Estimates for ideal, clean interfaces

At the ML-predicted r²SCAN+rVV10 level, a trigonal Sb2Te(0001)/orthorhombic dicalcium silicide (100) stack (remark: this method failed a lab check: work of separation) shows a work of separation of 0.8 J/m².

At the ML-predicted r²SCAN+rVV10 level, a film of nickel(111) on Al-ended Ta2AlC(0001) (remark: this method has passed no lab check, and failed one on pairs that react) shows a work of separation of 4.5 J/m².

At the ML-predicted r²SCAN+rVV10 level, a rhombohedral PtCoO2(0001)/orthorhombic YGe3(001) stack shows a work of separation of 4.5 J/m².

At the ML-predicted r²SCAN+rVV10 level, P63/mcm Ti5Si3(10-10) on P63/mmc NiAs(10-10) shows a work of separation of 3.6 J/m².

According to ML-predicted r²SCAN+rVV10, Pm-3m CoAl(110) on I-4 ZnIn2Se4(100) (remark: this method failed a lab check: work of separation) has a work of separation of 1.4 J/m².

According to ML-predicted r²SCAN+rVV10, Pm-3m LaZn(110) on P42/n Hf3Ge(100) has a work of separation of 2.7 J/m².

At the ML-predicted r²SCAN+rVV10 level, a tetragonal iridium oxide (100)/orthorhombic dimolybdenum carbide (111) stack shows a work of separation of 4.2 J/m².

At the ML-predicted r²SCAN+rVV10 level, a tetragonal tantalum dioxide (100)/rhombohedral cesium oxide (0001) stack (remark: this method failed a lab check: work of separation) shows a work of separation of 0.6 J/m².

According to ML-predicted r²SCAN+rVV10, an orthorhombic barium zinc oxysulfide (010)/monoclinic scandium disilicate (110) stack has a work of separation of 0.6 J/m².

According to ML-predicted r²SCAN+rVV10, a cubic Ni3Ge(110)/cubic PtAl(110) stack has a work of separation of 4.3 J/m².

According to ML-predicted r²SCAN+rVV10, an orthorhombic dicobalt silicide (001)/cubic YMg(100) stack has a work of separation of 3.8 J/m².

At the ML-predicted r²SCAN+rVV10 level, a trigonal erbium oxyselenide (0001)/orthorhombic disilicon dinitride oxide (010) stack shows a work of separation of 2.3 J/m².

At the ML-predicted r²SCAN+rVV10 level, a hexagonal scandium monotelluride (10-13)/cubic platinum(110) stack shows a work of separation of 4.2 J/m².

According to ML-predicted r²SCAN+rVV10, a rhombohedral trinickel diselenide (10-11)/tetragonal V3B2(100) stack has a work of separation of 3.5 J/m².

At the ML-predicted r²SCAN+rVV10 level, I4/m Ti4O5(100) on P4/mbm Mo3B2(110) shows a work of separation of 4 J/m².

According to ML-predicted r²SCAN+rVV10, a hexagonal scandium diboride (10-11)/orthorhombic scandium(III) sulfide (001) stack (remark: this method failed a lab check: work of separation) has a work of separation of 1.4 J/m².

At the ML-predicted r²SCAN+rVV10 level, a hexagonal niobium disilicide (0001)/hexagonal Y5Ge3(0001) stack shows a work of separation of 2.7 J/m².

According to ML-predicted r²SCAN+rVV10, a hexagonal zirconium(0001)/cubic vanadium dihydride (110) stack has a work of separation of 3.4 J/m².

According to ML-predicted r²SCAN+rVV10, P63mc MoN(10-11) on I4/mmm Ba4As2O(101) (remark: this method failed a lab check: work of separation) has a work of separation of 1.3 J/m².

At the ML-predicted r²SCAN+rVV10 level, P63/mmc Ta2GaC(0001) on Pmmn Cu3Al(021) shows a work of separation of 4.2 J/m².

At the ML-predicted r²SCAN+rVV10 level, a cubic ThRh3(110)/cubic thallium bromide (110) stack (remark: this method failed a lab check: work of separation) shows a work of separation of 1.8 J/m².

According to ML-predicted r²SCAN+rVV10, a film of ruthenium aluminide (110) on yttrium disilicate (111) (remark: this method failed a lab check: a work of adhesion's change between two substrates) has a work of separation of 1 J/m².

At the ML-predicted r²SCAN+rVV10 level, Fm-3m SrO(100) on P-3m1 Er2O2Se(01-11) shows a work of separation of 0.9 J/m².

According to ML-predicted r²SCAN+rVV10, an orthorhombic Pd3B(010)/orthorhombic SrCaGe(001) stack (remark: this method failed a lab check: work of separation) has a work of separation of 2.2 J/m².